LaPtAu (P21/c) | ML-r2SCAN meta-GGA | plasma frequency: 2.96 eV
rhombohedral InPF<sub>6</sub> (R-3), In antisite on the F site (In<sub>F</sub>) | ML-DD-RSH-CAM (remark: further charges may be stable) | transition level above valence band (0/-1): 4.60 eV
orthorhombic TiO(CO<sub>3</sub>) (Pbca) | ML-r2SCAN+rVV10 | shear modulus: 42.0 GPa
orthorhombic La<sub>3</sub>Cu<sub>9</sub>In<sub>2</sub> (Immm) | ML-r2SCAN meta-GGA | bulk modulus: 84 GPa
trigonal Cs<sub>3</sub>Np<sub>3</sub>Cu<sub>5</sub>GeS<sub>12</sub> (P-3) | ML-r2SCAN+rVV10 (remark: without LO-TO splitting) | highest zone-center phonon frequency: 346 cm⁻¹
a-Ti<sub>0.76</sub>Zr<sub>0.15</sub>Cu<sub>0.09</sub> | ML-r2SCAN meta-GGA (remark: a learned potential made the glass) | formation energy: 0.10 eV/atom
largely disordered LuNb deposited on a-HfO<sub>2</sub> | ML-r2SCAN meta-GGA (remark: a learned potential made the glass; this method failed a lab check) | effective work function: 3.42 eV
YRuB4 (Pbam) | ML-r2SCAN meta-GGA (remark: without LO-TO splitting) | highest zone-center phonon frequency: 894 cm⁻¹
monoclinic Y<sub>2</sub>PaFe<sub>2</sub> (C2/c), (3 1 0) face | ML-r2SCAN meta-GGA | work function: 3.21 eV
monoclinic thorium titanate (ThTi<sub>2</sub>O<sub>6</sub>) (C2/c) | ML-HSE06 hybrid DFT | static dielectric constant: 32.6
MnRu3Al2 (Cmmm) | ML-r2SCAN meta-GGA | estimated band gap: 0.00 eV
triclinic ZrTa<sub>2</sub>Mo<sub>18</sub>Se<sub>24</sub> (P-1) | ML-r2SCAN meta-GGA | shear modulus: 31.2 GPa
orthorhombic ScMoO<sub>4</sub> (Pbcn), 300 K | ML-r2SCAN+U | isotopically pure lattice thermal conductivity: 6.7 W/(m K)
Sr<sub>0.5</sub>Pb<sub>0.5</sub>Zr<sub>0.25</sub>Ti<sub>0.75</sub>O<sub>3</sub>/NaTaO<sub>3</sub> interface, strained to SrTiO<sub>3</sub> (001) | an ML model of a dielectric-dependent hybrid + SOC (remark: this method failed a lab check) | hole barrier from the first layer into the second: 1.39 eV
c-BN(001) with an IrGe overlayer | ML-r2SCAN meta-GGA | interface energy: 4.43 J/m²
orthorhombic Bi<sub>2</sub>Te<sub>2</sub>O (Ima2), 300 K | ML-r2SCAN+rVV10 | isotopically pure lattice thermal conductivity: 1.30 W/(m K)